Task: estimate the ML-RPBE result for the (10-11) surface of Ac2GeI2 in R-3m.
Answer: H adsorption energy (RPBE) 0.17 eV

Q: What does ML-RPBE give for the (010) surface of In2O3Si in Pnma?
A: The O adsorption energy (RPBE) is 1.16 eV.

Task: estimate the ML-RPBE result for the (10-13) surface of Gd2O3 in P-3m1.
Answer: ΔE_ads(COOH) at the RPBE level 0.33 eV

Task: estimate the ML-DFT-r2SCAN result for the (21-30) surface of SSc in P6_3/mmc.
Answer: NH2 adsorption energy (r2SCAN) -2.06 eV

Q: What does an ML model of the study of adsorption in HSE06+D4 (starting from r2SCAN's structures) give for the (131) surface of CGa2MgO7Zn in P2_1/m?
A: The HSE06+D4 adsorption energy of oxygen is 3.06 eV.

Q: What does ML-DFT-r2SCAN give for the (111) surface of Er2Ti2O7 in Fd-3m?
A: The HCOO adsorption energy (r2SCAN) is -1.12 eV.

Q: What does ML-DFT-r2SCAN give for the (100) surface of BaIrO3 in Pnma?
A: The E_ad of H using r²SCAN is -1.07 eV.

Q: What does an ML model of the study of adsorption in HSE06 (starting from r2SCAN's structures) give for the (01-15) surface of IN2O3Zr6 in R-3m?
A: The HSE06 adsorption energy of H is -1.02 eV.

Task: estimate the ML-RPBE result for the (11-20) surface of GeMo2Te5 in R3m.
Answer: ΔE_ads(CO) at the RPBE level -1.15 eV

Q: What does an ML model of the study of adsorption in HSE06 (starting from r2SCAN+rVV10's structures) give for the (11-20) surface of Fe4PPd2 in R-3m?
A: The HSE06 adsorption energy of CO is -1.62 eV.

Q: What does ML-DFT-r2SCAN give for the (11-20) surface of Ru3SnTi2 in P-3m1?
A: The HCOO adsorption energy (r2SCAN) is -2.99 eV.

Task: estimate the ML-RPBE result for the (0001) surface of AlIrMg2 in P6_3/mmc.
Answer: ΔE_ads(CH3) at the RPBE level 0.71 eV

Task: estimate the ML-RPBE result for the (20-1) surface of Li2TiTe3 in C2/m.
Answer: O adsorption energy (RPBE) 0.39 eV

Q: What does ML-BEEF-vdW, on RPBE's structures give for the (20-23) surface of Os3RuSm2 in P6_3/mmc?
A: The adsorption energy ΔE_H calculated with the BEEF-vdW functional is -0.80 eV.

Task: estimate the ML-RPBE result for the (101) surface of CrLiO4Zr in Imma.
Answer: H adsorption energy (RPBE) -0.11 eV

Task: estimate the ML-RPBE result for the (001) surface of As19MnSeTc9 in Pm.
Answer: N adsorption energy (RPBE) 0.70 eV